Estimates from a network trained on simulations (not first-principles results)

Task: estimate the ML-r²SCAN result for CuZn2BS4 (space group I-42m, no. 121).
Answer: largest shear piezoelectric strain coefficient 2.0 pC/N

Q: What does ML-r²SCAN give for K2RbMn4AgAs4 (space group Cc, no. 9)?
A: The largest shear piezoelectric strain coefficient is 5 pC/N.

Q: What does ML-r²SCAN give for Sr2Hf2Zr2SnO12 (space group R3)?
A: The largest shear piezoelectric strain coefficient is 7 pC/N.

Q: What does ML-r²SCAN give for Sr4Mg9Be3Si16O48 (space group Pm, no. 6)?
A: The largest shear piezoelectric strain coefficient is 4 pC/N.

Task: estimate the ML-r2SCAN+rVV10 and r2SCAN result for Ca3CdSb2Se5O2 (space group R3m).
Answer: largest shear piezoelectric strain coefficient 32 pC/N

Q: What does ML-r²SCAN give for Zr2Pd2InSb (space group I-42d, no. 122)?
A: The largest shear piezoelectric strain coefficient is 1.5 pC/N.

Q: What does ML-r²SCAN give for Sb2S2O9 (space group Cc, no. 9)?
A: The largest shear piezoelectric strain coefficient is 29 pC/N.

Q: What does ML-PBEsol+U give for LiBiFe2O6(O2) (space group P1)?
A: The largest shear piezoelectric strain coefficient is 46 pC/N.

Task: estimate the ML-r²SCAN result for La3Al5ZrO14 (space group P321, no. 150).
Answer: largest shear piezoelectric strain coefficient 8 pC/N

Q: What does ML-r²SCAN give for Al2GeS4 (space group Ama2, no. 40)?
A: The largest shear piezoelectric strain coefficient is 21 pC/N.

Q: What does ML-r2SCAN+U and HSE06 give for Zr11VO24 (space group Pmm2, no. 25)?
A: The largest shear piezoelectric strain coefficient is 68 pC/N.

Task: estimate the ML-r2SCAN+U and HSE06 result for Y3AuO6 (space group I-4m2).
Answer: largest shear piezoelectric strain coefficient 10 pC/N